Crystal  Symmetry  Case  Method  Remark  Result
amorphous SiO₂/HfO₂ with a mixed-oxide dipole layer (50% Ho, 50% Sn)  -  -  ML-r²SCAN  a learned potential made the glass; this method failed a lab check; the HfO2 is largely crystalline  ΔVth -0.18 V
CoIr₅ (101̄0) surface  P6̄2m  -  ML-r²SCAN  -  adsorption energy of OOH calculated with the r²SCAN functional 3.1 eV
Ir₃Ge₂Cd  P6̄2m  -  ML-r²SCAN  -  ρ(300 K) 14 μΩ-cm
YAl₂O₄I  P4/mmm  at 300 K  ML-r²SCAN  -  monoisotopic lattice thermal conductivity 9 W/mK
Rh₇Al₂ (21̄1̄1) surface  P3̄1m  -  ML-r²SCAN+rVV10  -  surface formation energy 2.4 J/m^2
In₀.₃₇₅Ga₀.₆₂₅As₀.₇₅P₀.₂₅/InₓGa₁₋ₓAs (x = 0.5) heterostructure, coherently strained to (001)-oriented InP  -  -  ML-HSE06+SOC  this method failed a lab check  conduction-band edge of In₀.₅Ga₀.₅As above that of In₀.₃₇₅Ga₀.₆₂₅As₀.₇₅P₀.₂₅ -0.1 eV
SrMn₃Zn₄N₂O₁₃  P6₃/mmc  at 300 K  ML-r²SCAN+U  -  monoisotopic lattice thermal conductivity 3.1 W/mK
Na₄In₃AlS₈  R3̄m  v_S center, in the growth that favours it most  ML-r²SCAN with HSE06 band edges  further charges may be stable  defect formation energy at mid-gap 0.6 eV
Fe4Sb2O9  P321  -  ML-r²SCAN+U  -  predicted band gap Eg 2.2 eV
Tc₃Ru electrode on HfSiO₄  -  -  ML-r²SCAN  a learned potential made the glass  unrelaxed work of separation 1.4 J/m^2
YSiTe3  P-31m  -  ML-r²SCAN+rVV10  -  average electron effective mass 0.5 m_0
barium orthostannate  I4/mmm  -  ML-r²SCAN  without LO-TO splitting  maximum zone-center phonon frequency (no LO-TO splitting) 598 cm^-1
C₁₈H₆Ag₂N₁₄  P2₁/c  -  ML-r²SCAN  -  ε∞ (r2SCAN) 3.5
RbBaPS4  Pnma  (101) surface, from the bulk band edges  ML-HSE  -  IP 5.4 eV
AlTi₂TaN₄ (303̄1) surface  P6₃/mmc  -  ML-r²SCAN  -  surface formation energy 2.1 J/m^2
Y6WO12  R-3  (10-11) surface  ML-r²SCAN  -  surface formation energy 1.3 J/m^2
Si covered by Y₀.₆Hf₀.₄O₁.₇  -  -  ML-r²SCAN with hybrid band edges  a learned potential made the glass; this method failed a lab check  electron injection barrier 1.6 eV
RhCa (312̄) surface  C2/m  -  ML-r²SCAN  -  surface formation energy 1.0 J/m^2
BiTiAsO₅  P1̄  -  ML-HSE  -  predicted band gap Eg 3.5 eV
NaP  P212121  Pt on P's site  ML-r²SCAN with HSE06 band edges  further charges may be stable  transition level ε(0/−1) measured from the VBM 0.8 eV
Sc₂Mn₃Al₆PdS₃O₂₂ (001) surface  P1̄  from the bulk band edges  ML-r²SCAN+U  -  IP 6.4 eV
Na₂Ba₃Cr₄F₂₀  P2₁/c  -  ML-HSE  -  predicted band gap Eg 5.6 eV
Y₃Al electrode on Al₂O₃  -  -  ML-r²SCAN  a learned potential made the glass; this method failed a lab check  EWF 3.4 eV
Sb(0001)–ZrS₂ monolayer interface  -  -  ML-r²SCAN+rVV10  -  unrelaxed work of separation W_sep 0.3 J/m^2
Ca₃Ce₂HfN₆ (111̄) surface  C2/m  -  ML-r²SCAN  -  IP 3.2 eV
CsMgPS₄·6H₂O  F4̄3m  -  ML-r²SCAN  -  shear modulus 8 GPa
Ge covered by Al₀.₅Ta₀.₅O₁.₇₁N₀.₁₉  -  -  ML-r²SCAN with hybrid band edges  a learned potential made the glass; this method failed a lab check  electron injection barrier 1.9 eV
a-As₀.₂₂Te₀.₅₇Se₀.₁S₀.₁₁  -  -  an ML model of a learned potential  -  specific mass 5.1 g/cm^3
Fm-3m AgBr(110) on F-43m CdS(110)  -  -  ML-r²SCAN+rVV10 with HSE06 band edges  -  valence-band edge of AgBr above that of CdS 0.4 eV
CaAs₂O₆ (110) surface  C2/c  -  ML-r²SCAN  -  surface formation energy 0.5 J/m^2
C₂₀H₃₆N₄O₁₀  P1̄  v_O center  ML-DD-RSH-CAM  further charges may be stable  transition level ε(+1/0) measured from the VBM 3.0 eV
crystalline Zr₃Al electrode on HfO₂  -  -  ML-r²SCAN  a learned potential made the glass; this method failed a lab check  EWF 3.6 eV